Within ML-r2SCAN on a learned potential's paths, Zn migration by the vacancy mechanism in Li2MgZnN2 (R3m) (charge: 2, path: the easiest) is found to have an E$_{m}$ of 1.15 eV.
Rh migration by the vacancy mechanism in Mn4Co3Rh (Fmmm) (path: the easiest) was studied in ML-r2SCAN on a learned potential's paths, where its E$_{m}$ equals 2.18 eV.
Within ML-r2SCAN on a learned potential's paths, Mn vacancy hopping in Ge$_{2}$MnO$_{5}$ (No. 7) (ion charge: 2, path: the easiest) is found to have an E$_{m}$ of 1.19 eV.
Within ML-r2SCAN on a learned potential's paths, $\mathrm{Ag_{i}}$ diffusion in silver aluminum sulfide (No. 49) (ion charge: 1, path: the easiest) is found to have an E$_{m}$ of 0.12 eV.
$\mathrm{Se_{i}}$ diffusion in CdMg$_{2}$Se$_{2}$Te (No. 36) (path: the easiest) was studied in ML-HSE06 on a learned potential's paths, where its E$_{m}$ equals 0.49 eV.
Te vacancy hopping in Bi$_{3}$ScTe$_{6}$ (No. 166) (ion charge: -2, path: the easiest) was studied in ML-r2SCAN+rVV10 on a learned potential's paths, where its E$_{m}$ equals 1.39 eV.
O vacancy hopping in Ca$_{2}$O$_{4}$Ti (No. 142) (ion charge: -2, path: the easiest) was studied in ML-r2SCAN+U on a learned potential's paths, where its E$_{m}$ equals 0.53 eV.
Within ML-HSE06 on a learned potential's paths, O vacancy hopping in BeKO$_{9}$P$_{3}$ (No. 19) (ion charge: -2, path: the easiest) is found to have an E$_{m}$ of 0.83 eV.
$\mathrm{Ca_{i}}$ diffusion in CaGaNi$_{2}$O$_{12}$P$_{3}$ (No. 74) (ion charge: 2, path: the easiest) was studied in ML-r2SCAN+U on a learned potential's paths, where its E$_{m}$ equals 0.66 eV.
Nd vacancy hopping in neodymium sulfate (No. 15) (ion charge: 3, path: the easiest) was studied in ML-r2SCAN on a learned potential's paths, where its E$_{m}$ equals 2.76 eV.
O migration by the interstitial mechanism in MgZn7O8 (P3m1) (path: the easiest) was studied in ML-r2SCAN on a learned potential's paths, where its E$_{m}$ equals 1.14 eV.
Within ML-r2SCAN on a learned potential's paths, Zn migration by the interstitial mechanism in YZn2O2(PO4) (Pnma) (charge: 2, path: the easiest) is found to have an E$_{m}$ of 0.45 eV.
O vacancy hopping in InLa$_{3}$O$_{6}$ (No. 36) (ion charge: -2, path: the easiest) was studied in ML-HSE06 on a learned potential's paths, where its E$_{m}$ equals 0.63 eV.
Zr vacancy hopping in Os$_{4}$Zr$_{11}$ (No. 225) (path: the easiest) was studied in ML-r2SCAN on a learned potential's paths, where its E$_{m}$ equals 0.96 eV.
$\mathrm{Sr_{i}}$ diffusion in MoO$_{6}$SrZr (No. 163) (ion charge: 2, path: the easiest) was studied in ML-r2SCAN on a learned potential's paths, where its E$_{m}$ equals 0.85 eV.
Within ML-HSE06 on a learned potential's paths, Mg vacancy hopping in MgO$_{9}$PbS$_{2}$V$_{2}$ (No. 25) (ion charge: 2, path: the easiest) is found to have an E$_{m}$ of 1.82 eV.